Rough figures, taken from calculations and perturbed at random.

With exchange and correlation described by approximate r²SCAN, the lowest calculated energy vs. the NN pair (charge -2, separation 4.52 Å) for the C_O–Hf_Zr complex in m-zirconia is -0.2 eV.
For Vac_Ge-mediated Te_Ge diffusion in diamond-cubic germanium (2- charge state), the approximate r²SCAN highest saddle-point energy for solute jumps is 0.19 eV.
The approximate r²SCAN prediction for the formation energy of a vacancy of Ag migration by the vacancy mechanism in Au (Fm-3m, fcc, on Au's site, paired with a vacancy of Au) is about 0.8 eV.
Property: change in electron Schottky barrier height; system: S_Si at the a-Ni0.50Si0.50/Si contact (plane 1, site 1, 4 Si neighbours, sample 3); approximate HSE06 with spin–orbit coupling value: -0.70 eV.
Result for As- or P-site S at the In0.5Ga0.5As-on-InP(001) interface (1.43·10¹⁴ at./cm²), approximate HSE level, energy for P-site substitution in the InP interior with respect to the main interfacial site: 0.08 eV.
Evaluating the E_seg relative to the bulk for Se_Si at the a-Ti0.50(Si,Ge)0.50/Si0.5Ge0.5 contact (sample 14, plane 4, site 1, neighbours: 2 Ge, 2 Si) with approximate r²SCAN (VASP, unrelaxed) gives -0.30 eV.
Here the migration barrier along [0 1 0] for Pd migration by the interstitial mechanism in Ga2O3 (C2/m, β-phase, charge +2) is given by approximate HSE as 1.1 eV.
We report the approximate r²SCAN+rVV10 with HSE06 band edges barrier height for holes going from CuBS2 to BaMoO4 for tetragonal CuBS2(101) on a tetragonal BaMoO4(101) substrate as 2.89 eV.
In this work, the barrier height for holes going from In0.625Al0.375As to In0.875Ga0.125As0.625P0.375 for In0.625Al0.375As/In0.875Ga0.125As0.625P0.375 on AlAs0.4375Sb0.5625(001) at the approximate HSE06 with spin–orbit coupling level is about 0.04 eV.
The approximate HSE06 with spin–orbit coupling value of the barrier height for holes going from Si0.21875Ge0.78125 to Ge for the SiGe (Ge content 78.125%)/Ge heterojunction, (110) orientation, at the in-plane lattice constant of Ge is about -0.25 eV.
The predicted binding energy of the complex for neutral pair from neutral constituents (positive means attraction) for the Be_Al–Ca_Al complex in 2H-aluminum nitride, using approximate HSE, is about 0.68 eV.
[approximate HSE] The energy change on moving the impurity from the main interface site to a substitutional site in the silicon interior for Se replacing Ge or Si at the interface between Si0.5Ge0.5 and the Si(111) substrate (1.95·10¹⁴ at./cm²) (remark: the alloy is an ordered stand-in) is 0.0 eV.
Within approximate r²SCAN, the (−3/−4) thermodynamic transition level above the valence band edge for Be on Ga's site next to a vacancy of Ga in zinc-blende GaSb (F-43m) (remark: at or just beyond a band edge in HSE06) comes to about 0.74 eV.
Checked the approximate r²SCAN ΔE_seg (Si0.5Ge0.5 bulk → interface) for Al replacing Ge or Si at the interface between Si0.5Ge0.5 and the Si(001) substrate (1.69·10¹⁴ at./cm²) (remark: the alloy is an ordered stand-in) and got 0.1 eV.
[approximate HSE06 (VASP, unrelaxed, k points: 2, spin: True)] The E_seg relative to the bulk for P for Si in plane 1 (site 3, with 6 Ti and 2 Si as neighbours) at a contact of amorphous Ti0.50Si0.50 on Si, sample 11 is -0.95 eV.
With approximate r²SCAN with hybrid band edges, the hole injection barrier for a-Ga0.6Al0.4O1.5/single-layer MoS2 (remark: a learned potential made the glass; this method failed its lab check) is 2.60 eV.
